Estimated by a model fitted to DFT

monoclinic hafnium(IV) oxide in P2_1/c, No. 14, copper-lutetium pair (CuHf–LuHf) by ML-HSE06 → pair binding energy for Cu(Hf)^{+} + Lu(Hf)^{0} → (Cu(Hf)–Lu(Hf))^{+} (positive = bound) 0.9 eV
β-Ga2O3 in C2/m, Mo on Ga's site next to Si on Ga's site by estimated HSE06 → pair binding energy for Mo(Ga)^{3+} + Si(Ga)^{+} → (Mo(Ga)–Si(Ga))^{4+} (positive = bound) -0.87 eV
elemental silicon, bismuth-copper pair (Bi(Si)–Cu(i)) by ML-HSE06 → pair binding energy for neutral defects (positive = bound) 0.31 eV
4H-carborundum in P6_3mc, No. 186, bismuth-nitrogen pair (Bi(C)–N(i)) by ML-HSE06 → pair binding energy for Bi(C)^{-} + N(i)^{-} → (Bi(C)–N(i))^{2-} (positive = bound) -0.02 eV
α-beryllium monoxide, strontium-carbon pair (Sr(Be)–C(i)) by ML-HSE06 → pair binding energy for Sr(Be)^{0} + C(i)^{2+} → (Sr(Be)–C(i))^{2+} (positive = bound) 0.94 eV